Approximate values from a learned model for real and hypothetical materials (not calculations):

Q: What does ML-r2SCAN+rVV10 give for aluminum oxynitride glass (N/(N+O) = 0.32) (remark: a learned potential made the glass)?
A: The formation energy per atom (E_form) is -2.6 eV per atom.

Q: What does ML-r2SCAN+rVV10 give for C₀.₉₆Cu₀.₀₄ glass (ρ = 3.193 g/cm³) (remark: a learned potential made the glass)?
A: The formation energy per atom (E_form) is 0.6 eV per atom.

Task: estimate the ML-r2SCAN result for amorphous Co17Fe41B42 (remark: a learned potential made the glass).
Answer: formation energy per atom (E_form) 0.0 eV per atom

Task: estimate the ML-r2SCAN+rVV10 result for amorphous Nb45S40Te15 (remark: a learned potential made the glass).
Answer: formation energy per atom (E_form) -0.7 eV per atom